- In<sub>0.1875</sub>Ga<sub>0.8125</sub>As<sub>0.25</sub>Sb<sub>0.75</sub>/In<sub>0.1875</sub>Al<sub>0.3125</sub>Ga<sub>0.5</sub>As<sub>0.125</sub>Sb<sub>0.875</sub> interface on GaSb(001): ML-HSE06 + SOC (remark: this method failed a lab check) conduction band offset of In<sub>0.1875</sub>Al<sub>0.3125</sub>Ga<sub>0.5</sub>As<sub>0.125</sub>Sb<sub>0.875</sub> with respect to In<sub>0.1875</sub>Ga<sub>0.8125</sub>As<sub>0.25</sub>Sb<sub>0.75</sub> 0.45 eV
- AsF<sub>6</sub>Li (1 1 0) (Fm-3m), from the bulk band edges: ML-HSE06 ionization potential 12.06 eV
- amorphous Si49La42Ti9 oxynitride with 9% N: ML-HSE06 (remark: a learned potential made the glass) estimated band gap including tail states 4.30 eV
- a-Ga<sub>0.3</sub>Zn<sub>0.3</sub>Si<sub>0.29</sub>Mg<sub>0.11</sub>O<sub>x</sub>: ML-r2SCAN+rVV10 (remark: a learned potential made the glass) Young's modulus 89 GPa
- amorphous Si37Ni29Zr17Y17 oxide: ML-r²SCAN (remark: a learned potential made the glass) static dielectric constant ε<sub>0</sub> 11.1
- monolayer PtSe2 on Co(0001): ML-r2SCAN+rVV10 with HSE06 band edges (remark: this method failed a lab check) n-type barrier height 1.05 eV
- SbSc<sub>3</sub>Se<sub>8</sub>Sn (P6<sub>3</sub>/mcm): ML-HSE06 estimated band gap 0.54 eV
- IKO<sub>4</sub> (I4<sub>1</sub>/a), O vacancy: ML-r2SCAN with HSE06 band edges (remark: further charges may be stable) (1+/0) thermodynamic transition level above the valence band edge 1.24 eV